# Estimates from a network trained on simulations for materials that may not exist (not calculations)

Within ML-r²SCAN, tetragonal Sc5Ge2S3 (I4/mmm, #139) is found to have a Debye velocity of 4.37 km s⁻¹.

Within ML-r²SCAN, ZnCo3Sn2S8 (Imm2) is found to have a Debye velocity of 3.23 km s⁻¹.

Within ML-r²SCAN, tetragonal Tb24Ga2Ge14Pd7Rh (P4_2/mnm, #136) is found to have a Debye velocity of 2.53 km s⁻¹.

Within ML-r2SCAN+U, orthorhombic LaCrSnO5 (Pbam, #55) is found to have a Debye velocity of 3.83 km s⁻¹.

orthorhombic PrClF2 (Pnma, #62) was studied in ML-r²SCAN, where its Debye velocity equals 2.89 km s⁻¹.

Within ML-r²SCAN, orthorhombic V2Pd3In3 (Pmmm, #47) is found to have a Debye velocity of 2.46 km s⁻¹.

Within ML-r²SCAN, rhombohedral TiPd2GaSi (R-3m, #166) is found to have a Debye velocity of 2.54 km s⁻¹.

Within ML-r²SCAN, CaAsF5 (C2/c) is found to have a Debye velocity of 2.44 km s⁻¹.

Within ML-r²SCAN, orthorhombic LaMn2V2P6 (C222_1, #20) is found to have a Debye velocity of 4.23 km s⁻¹.

tetragonal InIrPtGe2 (P4/nmm, #129) was studied in ML-r²SCAN, where its Debye velocity equals 2.06 km s⁻¹.

Within ML-r2SCAN+rVV10, rhombohedral Ta2CBi2 (R-3m, #166) is found to have a Debye velocity of 1.59 km s⁻¹.

Within ML-r²SCAN, monoclinic Lu2WO6 (P2/c, #13) is found to have a Debye velocity of 3.30 km s⁻¹.